According to ML-r2SCAN with HSE06's shift, a-La2O3-PbO-HfO2-Bi2O3 (molar ratio 54.4:19.2:20.8:5.6) (remark: a learned potential made the glass; this method failed a lab check) has a predicted band gap energy by the Tauc method of 3.5 eV.